1. La₃SeO₆ in R3̄m: ML-r²SCAN predicted E_g 1.11 eV